# ML estimates (not calculations)

ML-r2SCAN meta-GGA predicts that the CaSiN$_{2}$(100) surface (space group P4$_{1}$2$_{1}$2) has an ionization energy of 3.46 eV. ML-r2SCAN+rVV10 predicts that the (110) surface of Zn2GeSiP4 (space group I-42m) has an ionization energy of 5.56 eV. ML-r2SCAN meta-GGA predicts that the Rb$_{2}$PaUO$_{6}$(100) surface (space group P4/mmm) has an ionization energy of 2.68 eV. ML-r2SCAN meta-GGA gives the CaBrF$_{5}$(001) surface (space group P$\bar{1}$) an ionization energy of 8.22 eV. ML-r2SCAN meta-GGA gives the ordered CsIn$_{0.5}$Al$_{0.5}$F$_{3}$(331) surface (space group Fm$\bar{3}$m) an ionization energy of 5.41 eV. ML-r2SCAN+rVV10 gives the NaY$_{2}$InS$_{4}$(10$\bar{1}$4) surface (space group R$\bar{3}$m) an ionization energy of 4.49 eV. ML-r2SCAN meta-GGA predicts that the ordered Sr$_{2.25}$Ca$_{0.75}$GeBr$_{2}$(001) surface (space group C2/m) has an ionization energy of 2.74 eV. ML-r2SCAN+rVV10 predicts that the Ca$_{3}$Sn$_{2}$GeTe$_{6}$(01$\bar{1}$4) surface (space group P$\bar{3}$m1) has an ionization energy of 4.32 eV. ML-r2SCAN+rVV10 gives the Tl$_{2}$Ag$_{2}$TiTe$_{4}$(001) surface (space group Imm2) an ionization energy of 4.41 eV. ML-r2SCAN meta-GGA gives the Rb$_{2}$CsSi$_{2}$S$_{10}$(101) surface (space group Pmmm) an ionization energy of 4.63 eV. ML-r2SCAN+rVV10 predicts that the C$_{14}$H$_{10}$N$_{2}$O$_{2}$(10$\bar{1}$) surface (space group P$\bar{1}$) has an ionization energy of 5.39 eV. ML-r2SCAN+rVV10 predicts that the NaCd$_{2}$GaSe$_{4}$(101) surface (space group I$\bar{4}$2m) has an ionization energy of 5.40 eV.